Surrogate-model predictions

Formula & Method & Remark & Work of separation [J/m²] \\
\hline
film of loellingite FeAs2 (001) on hexagonal InN (10-10) & ML-estimated r2SCAN+rVV10 & - & 1.89 \\
film of cubic OsSi (100) on trigonal CdAs2O6 (10-10) & ML-estimated r2SCAN+rVV10 & - & 3.23 \\
Pm-3n Nb3Au(111) on Fm-3m Co(100) & ML-estimated r2SCAN+rVV10 & - & 4.08 \\
F-43m InAs(111)A on Fm-3m PbSe(111) & ML-estimated r2SCAN+rVV10 & - & 0.68 \\
film of cubic LiZn (110) on hexagonal InN (11-20) & ML-estimated r2SCAN+rVV10 & this method failed a lab check: work of separation & 1.87 \\
film of TaN (10-11) [P-6m2] on hexagonal Ti (0001) & ML-estimated r2SCAN+rVV10 & - & 4.51 \\
film of tetragonal Ta5Si3 (110) on hexagonal Zr5Si3 (10-10) & ML-estimated r2SCAN+rVV10 & - & 3.96 \\
film of orthorhombic TiSi (001) on orthorhombic BaNb2O6 (001) & ML-estimated r2SCAN+rVV10 & this method failed a lab check: work of separation & 1.77 \\
film of B2 TiTc (100) on tetragonal CuGaSe2 (110) & ML-estimated r2SCAN+rVV10 & this method failed a lab check: work of separation & 2.82 \\
Fm-3m Co(100) on R-3c InF3(01-12) & ML-estimated r2SCAN+rVV10 & this method failed a lab check: work of separation & 0.99 \\
film of C49 ZrSi2 (010) on tetragonal TiAl (110) & ML-estimated r2SCAN+rVV10 & - & 3.68 \\
Pnma Ni2Ge(100) on Fd-3m MgCu2(110) & ML-estimated r2SCAN+rVV10 & - & 2.82 \\
film of cubic MgAl2O4 (100) on tetragonal AlInAs2 (001) [zincblende (100)] & ML-estimated r2SCAN+rVV10 & - & 1.26 \\
film of hexagonal YGa2 (0001) on 4H-CdBr2 (0001) [4H polytype] & ML-estimated r2SCAN+rVV10 & this method failed a lab check: work of separation & 1.5 \\
film of orthorhombic Ni3B (011) on CsCl-type NdCd (100) & ML-estimated r2SCAN+rVV10 & - & 3.95 \\
film of α-Ti3AlC2 (0001) on hexagonal Ti (10-11) & ML-estimated r2SCAN+rVV10 & - & 4.23 \\
film of tetragonal VNi3 (001) on tetragonal Mo3B2 (100) & ML-estimated r2SCAN+rVV10 & - & 5.47 \\
film of cubic NbO (100) on tetragonal Rb2HgO2 (001) & ML-estimated r2SCAN+rVV10 & this method failed a lab check: work of separation & 1.63 \\
I4/mcm CuAl2(101) on R-3m PdCoO2(0001) & ML-estimated r2SCAN+rVV10 & - & 4.85 \\
film of kagome CoSn (0001) on fcc Al (100) & ML-estimated r2SCAN+rVV10 & - & 3.57 \\
film of hexagonal WN (10-10) on orthorhombic RuB2 (001) & ML-estimated r2SCAN+rVV10 & - & 2.4 \\
P-3m1 Ni2In3(10-10) on P6/mmm YSi2(11-20) & ML-estimated r2SCAN+rVV10 & - & 2.06 \\
film of orthorhombic TiGe2 (111) on orthorhombic V3B4 (001) & ML-estimated r2SCAN+rVV10 & - & 3.73 \\
film of L12 NbIr3 (110) on tetragonal BiOF (001) & ML-estimated r2SCAN+rVV10 & this method failed a lab check: work of separation & 1.36 \\
Fm-3m PtSn2(110) on Fddd BaAu2P4(001) & ML-estimated r2SCAN+rVV10 & this method failed a lab check: work of separation & 1.22 \\
F-43m ErAuSn(110) on Ia-3 AgSbF6(110) & ML-estimated r2SCAN+rVV10 & - & 2.87 \\
film of cubic C (111) on trigonal Pd3P2S8 (0001) & ML-estimated r2SCAN+rVV10 & - & 1.2 \\
TiN (001) in contact with MoB2 (01−12) & ML-estimated r2SCAN+rVV10 & this method has passed no lab check, and failed one on pairs that react & 2.09 \\
film of tetragonal Cu2HgSiTe4 (001) on rock-salt LiI (100) & ML-estimated r2SCAN+rVV10 & - & 0.38 \\
film of fcc Cu (111) on marcasite-type OsSb2 (010) & ML-estimated r2SCAN+rVV10 & this method failed a lab check: work of separation & 1.94 \\
film of tetragonal Y2BiO2 (001) on tetragonal PdHg (101) & ML-estimated r2SCAN+rVV10 & - & 2.58 \\
film of cubic ZrRu (110) on rhombohedral GaF3 (0001) & ML-estimated r2SCAN+rVV10 & this method failed a lab check: work of separation & 2.81 \\